Predictions of a model fitted to DFT for materials that may not exist (not first-principles results).

a-SiO₂/Pb₃Al interface; ML-DFT (r2SCAN) (remark: a learned potential made the glass; this method failed a lab check); effective workfunction Φ_eff 3.95 eV
CaAgP (#194), sulfur-on-phosphorus substitution; ML-r²SCAN with HSE06 band edges (remark: further charges may be stable); (+1/0) level relative to the valence band maximum 0.68 eV
Sc₂Ir₄Ge₃Si (#115); ML-DFT (r2SCAN); bare plasma frequency ω_pl 3.87 eV
TiN(001) bonded to LaAlO₃(10−14); ML-r²SCAN+rVV10 with HSE06 band edges; n-type barrier height 0.77 eV
elemental nitrogen (#227), nitrogen self-interstitial; ML-hybrid DFT (HSE06) (remark: further charges may be stable); (+1/0) level relative to the valence band maximum 2.46 eV
amorphous Si77N23 at 2.742 g/cm³; ML-DFT (r2SCAN) (remark: a learned potential made the glass); static relative permittivity 16.9
ML MoS₂–a-Ti₀.₉Dy₀.₁O₁.₉₅ interface; ML-r²SCAN with hybrid band edges (remark: a learned potential made the glass; this method failed a lab check; 4f levels left out); electron barrier height 0.62 eV
Zr₂Pt₂Ag (#127), (100) face; ML-RPBE; energy of carbon adsorption with the revised Perdew–Burke–Ernzerhof (RPBE) functional 2.28 eV
K₂Na₃VNiBr₁₀ (#1); ML-r²SCAN+U+rVV10; valence-band hole effective mass 10.4 mₑ
titanium (#194), dilute solid solution of calcium; ML-DFT (r2SCAN); solution energy E_sol (elemental solute reference) 2.17 eV
aluminium (#227), dilute solid solution of molybdenum; ML-DFT (r2SCAN); solution energy E_sol (elemental solute reference) -0.71 eV
Cs2PdS16 (P-4b2), temperature: 300; ML-r²SCAN+rVV10; κ_L (avg., isotopically pure, 300 K, r2SCAN-BTE) 0.39 W m-1 K-1
IrO₂(110)–ML PdSe₂ interface; ML-r²SCAN+rVV10 with HSE06 band edges (remark: this method failed a lab check); n-type barrier height 1.27 eV
Si(001)/LaC₂ interface; ML-r²SCAN with HSE06 band edges (remark: this method failed a lab check); n-type barrier height 0.23 eV
Ti₂Os₄ZnSi (#166), neutral missing zinc atom, zinc-rich environment; ML-DFT (r2SCAN); formation enthalpy 2.39 eV
La₂CuPbO₆ (#113); ML-DFT (r2SCAN) (remark: without LO-TO splitting); highest-frequency Γ mode without LO–TO splitting 596 cm-1
SrAlMgTaO6 (Pc), Li on Sr's site; ML-hybrid DFT (HSE06) (remark: further charges may be stable); (0/-1) level relative to the valence band maximum 0.73 eV
Sr3Sb4 (Fdd2); ML-r²SCAN+rVV10; average electron effective mass 0.39 mₑ
InP(001)/HfIr₃ interface; ML-r²SCAN with HSE06 band edges (remark: this method failed a lab check); n-type barrier height 0.39 eV
LiSiS (#166), (0001) face; ML-r²SCAN+rVV10; surface energy γ 0.30 J m⁻²
NaBaHgBi (#216); ML-r²SCAN+rVV10 (remark: without LO-TO splitting); highest-frequency Γ mode without LO–TO splitting 126 cm-1
Mg₆PdPt₂ (#164); ML-r²SCAN, from the Fermi surface; average Drude plasma frequency 6.13 eV
K₂BrCl₅ (#8), (40-1) face; ML-r²SCAN+rVV10; E_vac − E_VBM 6.65 eV
a-ZrO₂/VRu interface; ML-DFT (r2SCAN) (remark: a learned potential made the glass; this method failed a lab check); effective workfunction Φ_eff 4.13 eV